These notes report only estimates from a machine-learned model of what the named methods would give, not calculations or measurements. Some random noise has been added.

The ML-estimated r²SCAN+rVV10 functional places the relaxed work of adhesion for an overlayer of Al(111) on HfO2(101) (tetragonal zirconia structure) with Cl at an areal density of 6.7 nm^-2 at the buried interface (remark: this method failed a lab check: a work of adhesion's change between two substrates) at 0.9 J/m2.
For Cd(0001) bonded to SnO(001) (litharge structure) with an amount of S equivalent to 0.87 ML in between (remark: this method failed a lab check: a work of adhesion's change between two substrates), we find the ML-estimated r²SCAN+rVV10 interfacial work of separation (both surfaces relaxed, impurity retained by the one that binds it more strongly) to be 0.4 J/m2.
In ML-estimated DFT-HSE06, the pair binding energy (energy cost of separating the pair) for neutral pair from neutral constituents associated with a pair made of an Al-for-Ga substitution and a Mn interstitial in zinc-blende gallium monoarsenide (#216) is 0.5 eV.
The short answer is that the ML-estimated DFT-HSE06 overall binding energy for a single AsMg2V defect in diamond cubic Si (remark: all defects neutral) is 5.91 eV.
Modelling Au(001) in contact with W2B(101) (CuAl2 structure) across an interface containing an amount of O equivalent to 0.85 ML (remark: this method has passed no lab check, and failed one on pairs that react) with ML-estimated r²SCAN+rVV10, one finds that the impurity-modified work of separation is about 0.6 J/m2.
Within ML-estimated DFT-r2SCAN, the segregation energy (energy change on moving the dopant from inside the semiconductor to its most stable interface site) for N on a host lattice site located at the Si(110)/CoSi boundary (remark: an idealized interface) comes to -1.5 eV.
The ML-estimated DFT-r2SCAN prediction for the solute segregation energy (energy with the dopant at its preferred interface site less that with it in the semiconductor) of Sn substituting for Ge at the Ge(111) face beneath a layer of Sn (remark: an idealized interface) is -0.1 eV.
This section concerns Cr(110)/NbB(111) (CrB structure) with Cl impurities at 1.3e15 cm⁻² between film and substrate (remark: this method has passed no lab check, and failed one on pairs that react), whose work of separation after relaxation in ML-estimated r²SCAN+rVV10 is 2.0 J/m2.
Q: What is the ML-estimated DFT-r2SCAN segregation energy for H at an interstitial site placed at the amorphous AlN0.14O1.29-on-Si(001) interface (remark: an idealized interface; a learned potential made the glass)? A: -0.68 eV.
